* AcScS3 [Pnma]: ML-r2SCAN electronic part of the relative permittivity at the r²SCAN level 6.73
* RbSbW2O9 [Pnma]: ML-r2SCAN electronic part of the relative permittivity at the r²SCAN level 3.98
* SrAl2ThO6 [I-42m]: ML-r2SCAN electronic part of the relative permittivity at the r²SCAN level 4.06
* Sr2MnTe9As8 [P-1]: ML-HSE06 optical dielectric constant 12.9
* Zn2GeTeS3 [Pc]: ML-HSEsol optical dielectric constant 6.16
* Sm3InO6 [Cmc2_1]: ML-r2SCAN electronic part of the relative permittivity at the r²SCAN level 4.20
* CuAu2F8 [P2_1/c]: ML-r2SCAN optical dielectric constant 3.09
* AgCd2AlSe4 [I-42m]: ML-r2SCAN electronic part of the relative permittivity at the r²SCAN level 6.31